A fitted model's guesses for materials that may not exist (not first-principles results)

indium monoselenide monolayer/silver(111) interface
functional: ML-r2SCAN+rVV10 with HSE06 band edges
remark: this method failed a lab check
electron barrier: 0.14 eV

MoSi2N4 monolayer/cadmium(10-10) interface
functional: ML-r2SCAN+rVV10 with HSE06 band edges
remark: this method failed a lab check
electron barrier: 0.32 eV

tin disulfide monolayer/magnesium(0001) interface
functional: ML-r2SCAN+rVV10 with HSE06 band edges
remark: this method failed a lab check
electron barrier: 0.50 eV

monolayer GaSe on W(111)
functional: ML-r2SCAN+rVV10 with HSE06 band edges
remark: this method failed a lab check
electron barrier: 1.56 eV

titanium trisulfide monolayer/copper(110) interface
functional: ML-r2SCAN+rVV10 with HSE06 band edges
remark: this method failed a lab check
electron barrier: 0.20 eV

arsenene monolayer/zirconium nitride (100) interface
functional: ML-r2SCAN+rVV10 with HSE06 band edges
remark: this method failed a lab check
electron barrier: 0.31 eV

monolayer HfSe2 on Ir(111)
functional: ML-r2SCAN+rVV10 with HSE06 band edges
remark: this method failed a lab check
electron barrier: 0.43 eV

titanium trisulfide monolayer/iridium oxide (110) interface
functional: ML-r2SCAN+rVV10 with HSE06 band edges
remark: this method failed a lab check
electron barrier: 0.15 eV

monolayer BiOI on NiTe2
functional: ML-r2SCAN+rVV10 with HSE06 band edges
remark: this method failed a lab check
electron barrier: -0.15 eV

bismuth oxychloride monolayer/rhodium(111) interface
functional: ML-r2SCAN+rVV10 with HSE06 band edges
remark: this method failed a lab check
electron barrier: -0.11 eV

antimonene monolayer/tungsten(111) interface
functional: ML-r2SCAN+rVV10 with HSE06 band edges
remark: this method failed a lab check
electron barrier: 1.14 eV

bismuth selenide monolayer/cadmium(0001) interface
functional: ML-r2SCAN+rVV10 with HSE06 band edges
remark: this method failed a lab check
electron barrier: -0.87 eV